These calculated values have been blurred a little, so none is exact.

Approximate DFT-r2SCAN binding energy Eb (Sc_Al⁰ + Ti_Al⁰ → (Sc_Al–Ti_Al)⁰, > 0 is attractive) for the Sc_Al-Ti_Al associate in wurtzite aluminum nitride: about -0.3 eV.
For W on In's site next to interstitial O in bixbyite In2O3 (Ia-3), the binding energy Eb (W_In³⁺ + O_i⁰ → (W_In–O_i)³⁺, > 0 is attractive) at the approximate PBE0 level of theory is about 0.3 eV.
The approximate PBE0 result for the binding energy Eb (N_O²⁺ + Si_La⁺ → (N_O–Si_La)³⁺, > 0 is attractive) of the N_O-Si_La associate in hexagonal lanthanum oxide (remark: the host may rearrange around N_O(+2)) is about 0.6 eV.
Modelling the Ca_Al-N_O associate in corundum (alumina) with approximate PBE0, one finds that the binding energy Eb (Ca_Al⁻ + N_O⁺ → (Ca_Al–N_O)⁰, > 0 is attractive) is 1.34 eV.
We consider the Li_Zn-W_In associate in InGaZnO4 (IGZO) (No. 10, an ordered alloy), for which the approximate DFT-HSE06 binding energy Eb (Li_Zn⁻ + W_In⁺ → (Li_Zn–W_In)⁰, > 0 is attractive) is 0.6 eV.
Approximate DFT-r2SCAN puts the binding energy Eb (Mn_Ga⁰ + S_N⁺ → (Mn_Ga–S_N)⁺, > 0 is attractive) for the Mn_Ga-S_N associate in α-gallium nitride at 0.35 eV.
The entry for the Mg_Hf-N_O associate in polar orthorhombic hafnium oxide (No. 29) records the approximate DFT-HSE06 binding energy Eb (n-type limit, EF = Ec, > 0 is attractive) as -0.87 eV.
In the approximate DFT-HSE06 description of Ge on Si's site next to P on Si's site in β-Si3N4 (P63/m) (remark: Ge_Si–P_Si(-5) has rearranged away from the named sites; some electrons of Ge_Si–P_Si(-5) may be the host's own; Ge_Si–P_Si(-5) may not be converged; some electrons of P_Si(-3) may be the host's own), the binding energy Eb (n-type limit, EF = Ec, > 0 is attractive) is -1.4 eV.
In approximate DFT-HSE06, the binding energy Eb (n-type limit, EF = Ec, > 0 is attractive) associated with Sb on Ge's site next to interstitial H in diamond-cubic Ge (Fd-3m) is 0.57 eV.
Within approximate DFT-HSE06, the binding energy Eb (Ge_In⁺ + Sn_In⁺ → (Ge_In–Sn_In)²⁺, > 0 is attractive) for the Ge_In-Sn_In associate in c-indium oxide comes to about -0.71 eV.
